ML-r²SCAN gives Cu$_5$Ga$_2$Al$_3$O$_{10}$ (copper gallium aluminum oxide) (R-3m, no. 166) a m$_h$ of 3 m_0. ML-r2SCAN+rVV10 predicts that GeO$_2$(100) [P4$_2$/mnm] deposited on SnTe(100) [Fm-3m], fit 4 (remark: this method failed a lab check) has a work of separation of 0.4 J m-2. ML-r²SCAN gives Th3N4 (R-3m) a predicted bandgap of 1.9 eV. ML-GGA-PBEsol gives intermetallic Mg$_3$In$_2$Rh$_9$Au$_4$(11-20) surface (P3m1, no. 156) a surface formation energy of 1.7 J m-2. ML-r2SCAN+rVV10 with HSE06 band edges gives ML ZrS$_2$ supported on Re(0001) (remark: this method failed a lab check) a Schottky barrier Φ$_n$ of 0.4 eV. ML-r²SCAN gives a (0001) slab of Cu$_2$MgTe$_2$ (copper magnesium telluride) (P-3m1, no. 164) a surface formation energy of 0.2 J m-2. ML-r2SCAN+rVV10 gives a-(SnO$_2$)$_{0.734}$(In$_2$O$_3$)$_{0.133}$(Al$_2$O$_3$)$_{0.133}$ (remark: a learned potential made the glass) an elastic modulus of 131 GPa. ML-HSE predicts that GaHfNbO$_6$ (gallium hafnium niobium oxide) (I-4, no. 82) has a predicted bandgap of 4.4 eV. ML-r2SCAN with hybrid band edges gives the GaN–amorphous P$_2$Ca$_2$O$_7$ interface (remark: a learned potential made the glass; this method failed a lab check) a ΔE$_c$ (P$_2$Ca$_2$O$_7$ minus GaN) of 3.5 eV. ML-r²SCAN gives ScC$_6$As (P6$_3$mc, no. 186) an electronic contribution to the dielectric constant of 4.0. an ML model of a learned potential gives a-(Al$_2$O$_3$)$_{0.386}$(MgO)$_{0.425}$(Sc$_2$O$_3$)$_{0.189}$ a density ρ of 3.2 g/cm³. ML-r²SCAN predicts that a (102) slab of BaGa$_2$FeS$_5$ (barium gallium iron sulfide) (I4/mcm, no. 140) has a surface formation energy of 0.4 J m-2. ML-r²SCAN predicts that Ta$_3$Ti$_3$NbIr$_{12}$W (I4mm, no. 107) has a predicted bandgap of 0.0 eV. ML-r2SCAN+rVV10 gives AgCuIn$_2$S$_4$ (silver copper indium sulfide) (I-4, no. 82) a predicted bandgap of 0.4 eV. ML-DD-RSH-CAM with spin-orbit coupling gives Be$_4$Zn$_2$Sb$_3$As (P2$_1$/m, no. 11) a predicted bandgap of 0.5 eV. ML-r2SCAN with hybrid band edges predicts that the InAs–amorphous Ti$_{0.7}$Zr$_{0.3}$O$_{1.22}$N$_{0.52}$ interface (remark: a learned potential made the glass; this method failed a lab check) has a ΔE$_c$ (Ti$_{0.7}$Zr$_{0.3}$O$_{1.22}$N$_{0.52}$ minus InAs) of 1.6 eV. ML-r²SCAN predicts that the (110) surface of LiTlHfO4 (Imma) has a valence band maximum below the vacuum level of 6.2 eV. ML-r2SCAN+U and HSE06 gives YMo$_6$RhO$_{24}$ (yttrium molybdenum rhodium oxide) (P1, no. 1) an ε$_s$ of 13. an ML model of the study of adsorption in HSE06 (starting from r2SCAN+rVV10's structures) predicts that a (10-11) slab of Er$_3$Mn$_2$Cr$_4$B$_{18}$ (erbium manganese chromium boride) (P6mm, no. 183) has a ΔE$_{ads}$(CO) at the HSE06 level of -2.0 eV. ML-r2SCAN+U predicts that a neutral O-site vacancy (V$_{\mathrm{O}}$) in In$_4$O$_7$ (indium oxide) (P-1, no. 2) (O-rich chemical potentials) has an E$_{form}$ of 0.7 eV. ML-r²SCAN predicts that Ni5Ga2Ge (Cmcm) has a predicted bandgap of 0.0 eV. ML-HSE predicts that C$_{25}$H$_{20}$N$_2$O$_8$ (P1, no. 1) has a predicted bandgap of 2.8 eV. ML-HSE predicts that a Te-site vacancy (V$_{\mathrm{Te}}$) in CaSc$_2$Te$_4$ (calcium scandium telluride) (Fd-3m, no. 227) (remark: further charges may be stable) has a (+1/0) CTL above the VBM of 1.5 eV. ML-r²SCAN predicts that Rh with Sn in solid solution (800 K) has a Gibbs energy of GB segregation of -0.5 eV. ML-r²SCAN gives BaSn/amorphous HfO$_2$ (remark: a learned potential made the glass; this method failed a lab check) an effective gate work function φ$_m$,eff of 3.3 eV. ML-r2SCAN+rVV10 with HSE06 band edges gives Sn at an interstitial site (Sn$_{\mathrm{i}}$) in BiI$_3$ (bismuth iodide) (R-3, no. 148) (optimal growth conditions for forming the defect) (remark: further charges may be stable) a formation energy with the Fermi level at midgap of 1.1 eV. ML-r²SCAN gives LaMnSbO(001) surface (P4/nmm, no. 129) a valence band maximum below the vacuum level of 4.4 eV. ML-r2SCAN+rVV10 gives intermetallic CoPtBi$_4$ (P2/m, no. 10) a ΔH$_f$ of 0.0 eV/atom. an ML model of a learned potential predicts that a-(Sc$_2$O$_3$)$_{0.342}$(SiO$_2$)$_{0.63}$(Y$_2$O$_3$)$_{0.027}$ has a density ρ of 3.1 g/cm³. an ML model of a dielectric-dependent hybrid with spin–orbit coupling gives the interface of SrSnO$_3$ with LaAl$_{0.5}$Y$_{0.5}$O$_3$, strained to CaZrO$_3$ (001) (remark: this method failed a lab check) an electron barrier from SrSnO$_3$ into LaAl$_{0.5}$Y$_{0.5}$O$_3$ of 3.0 eV. ML-r2SCAN with HSE06 band edges predicts that AlN(000-1) with a HfB$_2$ overlayer (remark: this method failed a lab check) has a Schottky barrier Φ$_n$ of 0.7 eV. ML-r2SCAN+rVV10 with HSE06 band edges predicts that the PbTi$_3$O$_7$(001) [P2$_1$/m]/Ge(111) [Fd-3m] interface has a hole barrier from PbTi$_3$O$_7$ into Ge of -2.5 eV.